Surrogate-model predictions

| Crystal | Case | Theory | Remark | Thermodynamic +3/+2 level above the valence band [eV] |
|---|---|---|---|---|
| 4H-SiC | Cl on C's site next to Ti on Si's site | ML-predicted HSE06 | shallow levels aren't counted | 1.33 |